# Properties predicted by machine learning

In7TaV7O28(NO4) in P-1 by ML-r2SCANh → formation energy from the elements -2.2 eV/atom